Estimates for ideal, clean interfaces

estimated r²SCAN+rVV10 run on P4/mmm CuAu(101) on Pnma PtSi(101) finished: work of separation = 2.49 J/m2
estimated r²SCAN+rVV10 run on P63/mmc Os(10-11) on Pm-3m LiTl(110) finished: work of separation = 2.99 J/m2
estimated r²SCAN+rVV10 run on Mo(110) [Im3̄m] on top of ZnS(111)B [F4̄3m] (remark: this method failed a lab check: work of separation) finished: work of separation = 2.28 J/m2
estimated r²SCAN+rVV10 run on V₃Si(110) [Pm3̄n] on top of PtSe₂(0001) [P3̄m1] finished: work of separation = 3.08 J/m2